The standard ML-estimated heat of formation of intermetallic Y24Al136 is -0.24 eV/atom.
The standard ML-estimated resistivity ρ of TbOs3B2 is 38.0 μΩ·cm.
The standard ML-estimated band gap of the barium europium indium telluride Ba0.95Eu0.05In2Te4 is 1.33 eV.
The standard ML-estimated C44 of Tb3AlN0.282Nb0.658O0.055 (Pm-3m) is 38.6 GPa.